YSi₂ (101̄1) (P6/mmm)/CdTe (100) (F4̄3m) stack | ML-r²SCAN+rVV10 (remark: this method failed a lab check) | ideal work of separation (W_sep): 0.67 J/m²